Surrogate-model predictions for possibly hypothetical materials.

Calculations on a dilute Cu solute in Ru (space group P63/mmc) with ML-r2SCAN yield a heat of solution ΔH_sol from the pure element of 0.90 eV.